Estimates, from a fitted model

Columns: ML-estimated band gap E_g [eV]; ML-estimated heat conductivity [W/(m K)]; ML-estimated static dielectric constant; ML-estimated rigidity [GPa]; ML-estimated electronic dielectric constant
P2S: 2.21, 8, 7.1, 10, 6.3
CdYbCsS3: 2.74, 1.3, 11.0, 17, 4.6
ZnZr0.2Ti0.8O3: 3.47, 2.4, 44.3, 77, 5.0
Sc0.09Al0.91N: 5.65, 12, 10.9, 110, 4.3
VLi3Se4: 1.77, 2.1, 6.4, 5.8, 4.4
NaK2GeCl6: 3.12, 0.8, 6.9, 9, 2.8
OsK2I6: 1.32, 0.58, 8.0, 5.4, 5.5
Dy4LuAlS9: 2.57, 1.1, 15.7, 36, 6.2
CdCu2Ge0.4Se4Sn0.6: 1.01, 1.9, 12.7, 22, 9
Sc5P2S9Cl3: 2.26, 2.2, 11.5, 20, 5.5
NO4PdCl3: 2.43, 1.9, 4.27, 6.2, 3.5
InKO2: 3.81, 5.9, 10.4, 53, 3.5
EuLi0.94K0.06Sb: 0.75, 1.9, 17.1, 26, 10
Bi0.17Sb1.83Te3: 0.23, 1.2, 196, 19, 47
Sn0.26Ca0.74Se: 1.80, 1.5, 27.8, 31, 8
EuLiO2: 3.52, 4.8, 15.2, 52, 4.0
CuEu3K2Te6: 0.84, 0.9, 11.4, 15, 8
In2Sr3O6: 3.16, 2.8, 18.9, 43, 3.7
RbNa5Te0.42S2.58: 2.67, 1.9, 8.0, 15, 3.4
Sr0.95Eu0.05B6: 1.29, 22, 11.9, 110, 7.8
ZnAl0.49Ga1.51O4: 4.90, 8, 9.7, 90, 3.4
TlEuAsS4: 1.58, 0.8, 17.4, 13, 7.2
Ag2CaGeS4: 1.92, 0.63, 12.0, 15, 6.1
PrH2NO5: 4.56, 1.4, 9.0, 21, 3.0
Sr4Ti2Si2Bi2O15: 3.23, 1.3, 49.5, 50, 4.1
Zn0.92Mg0.08S: 3.66, 7.6, 8.3, 31, 5.0
Rb3Bi1.5Sb0.5Br9: 2.40, 0.27, 13.3, 7.1, 4.2
CdAu2S4: 1.45, 1.7, 13.1, 18, 8
LaLi2Br5: 5.47, 0.79, 9.5, 12, 3.5
Os2Sr2O7: 0.22, 3.4, 24.4, 65, 9
AlIn2As3: 1.16, 6.3, 13.0, 33, 10
GaSb0.97P0.03: 0.69, 15, 15.8, 34, 14